Crystal & Symmetry & Method & Estimated slope of the minimum direct gap vs. ln(V/V0) [eV] \\
\hline
RaSrSiO4 & P21/m & ML-r2SCAN & -6.86 \\